# Estimates from a network trained on simulations for possibly hypothetical materials (not first-principles results)

We ran ML-DFT (r2SCAN) on SnLa₂Ba (P4/mmm) and found that its localised surface plasmon Q factor (−ε1/ε2) for 633 nm light is 0.2.
We ran ML-DFT (r2SCAN) on InPd₂Si (P2₁/c) and found that its unscreened plasma energy (minimum over polarisation directions) is 3.5 eV.
We ran ML-DFT (r2SCAN) on PdRu₆Nb₅ (P2/m) and found that its abs. cross section per particle volume (small sphere in water, 700–1350 nm) is 2.9 μm²/μm³.
When ordered GaAs₀.₂₅P₀.₇₅ (Amm2) is calculated with ML-DD-r2SCANH with spin-orbit coupling, the DD-r²SCANH direct–fundamental gap difference Eg,dir − Eg is 0.02 eV.